Estimates for ideal, clean interfaces

compound	functional	work of separation W_sep [J m⁻²]
Cmcm TaB(001) on P-6m2 TaN(11-20)	estimated r2SCAN+rVV10	3.83